These calculated values have been blurred a little, so none is exact

* α-Al2O3 in R-3c, Y on Al's site next to Zr on Al's site: approximate hybrid DFT (HSE06) (remark: some electrons of Y_Al–Zr_Al(-2) may be the host's own; some electrons of Y_Al–Zr_Al(-3) may be the host's own) transition level above valence band (-2/-3) 8.38 eV